Properties predicted by machine learning for possibly hypothetical materials:

ML-HSE06 run on a-Se0.39Ge0.36Ga0.2Ta0.05 (remark: a learned potential made the glass) finished: predicted electronic gap not counting tail states = 1.87 eV
ML-r2SCAN with HSE06 band edges run on NaTaOCl4 [No. 5], Cl on the Ta site (ClTa), at the allowed chemical potentials that minimize its formation energy (remark: further charges may be stable) finished: formation energy with the Fermi level at midgap = 3.88 eV
ML-r2SCAN run on NaAu2Al2 [No. 223] finished: plasma energy = 5.40 eV
ML-r2SCAN run on (110) In(TeSe3)F surface [No. 11] finished: E_surf = 0.17 J m⁻²
ML-r2SCAN+rVV10 run on Cr3Si(111) (Pm-3n)/CoSi2(110) (Fm-3m) (remark: this method failed a lab check) finished: interface separation energy = 4.47 J m⁻²
ML-r2SCAN+rVV10 with HSE06 band edges run on Y2O3(110)–AgMg(110) interface finished: electron injection barrier = 1.85 eV
ML-r2SCAN+rVV10 run on AgHg2GaSe4 [No. 121] (remark: without LO-TO splitting) finished: top zone-centre optical mode = 236 1/cm
ML-r2SCAN, quasi-harmonic to first order run on manganese(IV) selenite (Mn(SeO3)2) [No. 14] finished: αV/3 at room temperature (r2SCAN) = 8.9 ppm/K
ML-r2SCAN+rVV10 run on amorphous Hf56Ti40Ta4 oxide (remark: a learned potential made the glass) finished: ρ = 7.35 g/cm3
ML-HSE06 run on MgPb2WO6 [No. 146] finished: formation energy per atom = -1.86 eV per atom
ML-r2SCAN run on (331) PdZrF6 surface [No. 225] finished: IP = 8.02 eV
ML-r2SCAN+rVV10 run on C6H8N4O6Te2 [C2/c] finished: conduction-band effective mass = 2.9 m_e
ML-r2SCAN+U run on FeNb2O7 [No. 15] finished: formation energy per atom = -2.42 eV per atom
ML-r2SCAN+U, with HSE06's ε∞ run on NiHf(AlO3)2 [No. 148] finished: total (electronic + ionic) dielectric constant = 13.1
ML-r2SCAN+rVV10 run on AuIn2PTe2 [No. 119] finished: predicted band gap Eg = 0.00 eV
ML-r2SCAN run on amorphous SiO2/HfO2 with a mixed-oxide dipole layer (50% La, 50% Lu) (remark: a learned potential made the glass; this method failed a lab check; the HfO2 is largely crystalline) finished: ΔVt = -0.449 V